| crystal | symmetry | method | Drude plasma frequency [eV] |
|---|---|---|---|
| La₄Bi₂PSe | P2/m, monoclinic | ML-r2SCAN+rVV10 | 2.94 |